Surrogate-model predictions

{"compound": "wurtzite GaN", "space_group": "P63mc", "system": "nearest-neighbour pair of Hf at a site normally held by Ga and In substituting for Ga", "method": "estimated HSE06", "complex binding energy, Hf_Ga(+1) + In_Ga(0) → Hf_Ga–In_Ga(+1) [eV]": 0.02}
{"compound": "4H-SiC", "space_group": "P63mc", "system": "In on Si's site next to vanadium (V, which isn't a vacancy) on Si's site", "method": "ML-predicted HSE06", "binding energy (positive if they attract) (In_Si(-1) + vanadium_Si(+1) → In_Si–vanadium_Si(0)) [eV]": 0.7}
{"compound": "θ-Al2O3", "space_group": "C2/m", "system": "Se on O's site next to interstitial vanadium (V, which isn't a vacancy)", "method": "ML-predicted hybrid DFT (HSE06)", "E_b for (Se_{O}–vanadium_{i}) (q = +2) formed from Se_{O} (q = 0) + vanadium_{i} (q = +2) (positive means attraction) [eV]": 0.22}
{"compound": "sphalerite ZnTe", "system": "La on Zn's site next to interstitial N", "method": "ML-predicted HSE06", "binding energy (positive if they attract) (between neutral defects) [eV]": 2.41}
{"compound": "Si-I", "system": "Al on Si's site next to Re on Si's site", "method": "surrogate HSE06", "association energy for Al_Si(-1) + Re_Si(+3) → Al_Si–Re_Si(+2) [eV]": 1.59}
{"compound": "polar orthorhombic HfO2", "system": "complex of Mn in place of one Hf atom and a Sc atom occupying a Hf site", "method": "estimated HSE06", "binding energy of the pair in charge state -1 [eV]": 0.06}
{"compound": "β-Ga2O3", "space_group": "C2/m", "system": "complex of fluorine substituting for oxygen and an extra, interstitial lithium atom", "method": "ML-predicted HSE06", "binding energy of the +2 complex [eV]": -0.39}
{"compound": "alpha-quartz SiO2", "space_group": "P3221", "system": "complex of substitutional F on the O site and Lu on the Si sublattice at nearest-neighbour separation", "method": "estimated HSE06", "remark": "shallow levels aren't counted", "E(0/-2) − E_VBM [eV]": 6.51}
{"compound": "bixbyite In2O3", "system": "Be on In's site next to Sc on In's site", "method": "surrogate HSE06", "binding energy (positive if they attract) (Fermi level at mid-gap) [eV]": 0.08}
{"compound": "bixbyite Y2O3", "system": "one Ti atom in place of a host Y atom and one Si atom in place of a host O atom side by side", "method": "estimated HSE06", "complex binding energy, Si_O(-2) + Ti_Y(-1) → Si_O–Ti_Y(-3) [eV]": 0.55}
{"compound": "rhombohedral LaAlO3", "system": "nearest-neighbour configuration of In occupying one La site and substitutional Ca on the La site", "method": "estimated HSE06", "energy gain upon Ca_La(0) + In_La(0) → Ca_La–In_La(0) [eV]": 0.16}
{"compound": "wurtzite ZnO", "space_group": "P63mc", "system": "first-neighbour pair formed by Nb at a site normally held by Zn and the In_Zn substitutional defect", "method": "surrogate HSE06", "binding energy of the +4 complex [eV]": -1.28}
{"compound": "diamond-cubic Ge", "space_group": "Fd-3m", "system": "Te at a Ge site next to a Ge vacancy", "method": "ML-predicted HSE06", "charge-neutral pair binding energy [eV]": 3.06}
{"compound": "zinc-blende InP", "system": "+1 state of the interstitial Al atom", "method": "estimated r2SCAN", "diffusion barrier [eV]": 1.2}
{"compound": "monoclinic ZrO2", "space_group": "P21/c", "system": "boron atom occupying a zirconium site next to interstitial lithium", "method": "ML-estimated HSE06", "remark": "shallow levels aren't counted", "E(+2/+1) − E_VBM [eV]": 0.53}
{"compound": "β-Si3N4", "system": "Hf on Si's site next to interstitial Na", "method": "ML-predicted HSE06", "pair binding energy at total charge -2 [eV]": 0.87}
{"compound": "AlN", "space_group": "P63mc", "system": "interstitial Fe diffusion, wurtzite, charge +1", "method": "ML-r2SCAN", "long-range migration barrier [eV]": 1.21}
{"compound": "rutile SnO2", "system": "F on O's site next to Ni on Sn's site", "method": "surrogate HSE06", "fixed-charge binding energy for F_O(+1) + Ni_Sn(-2) → F_O–Ni_Sn(-1) [eV]": 1.46}
{"compound": "sinoite (Si2N2O)", "system": "O monovacancy in the first coordination shell of Ta on the Si sublattice", "method": "ML-predicted HSE06", "Fermi-level-dependent binding energy at mid-gap [eV]": 0.99}
{"compound": "rutile TiO2", "system": "Al substituting for Ti next to a Ni interstitial", "method": "ML-HSE06", "remark": "shallow levels aren't counted", "+1/0 ionization level above the VBM [eV]": 1.82}
{"compound": "GeO2", "space_group": "P42/mnm", "system": "Mo(i) [+2], rutile", "method": "ML-estimated r2SCAN", "rate-limiting migration barrier [eV]": 1.84}
{"compound": "C", "space_group": "Fd-3m", "system": "C monovacancy with a single Sc atom replacing C as its nearest neighbour", "method": "ML-HSE06", "complex binding energy, Sc_C(-1) + v_C(-2) → Sc_C–v_C(-3) [eV]": 7.88}